Machine-learning estimates.

We ran ML-r2SCAN+rVV10 with HSE06 band edges on a film of Ama2 Sr<sub>2</sub>SnS<sub>4</sub>(010) on P-4m2 AlInP<sub>2</sub>(100) [zincblende (110)] and found that its E<sub>v</sub>(Sr<sub>2</sub>SnS<sub>4</sub>) - E<sub>v</sub>(AlInP<sub>2</sub>) is -1.19 eV.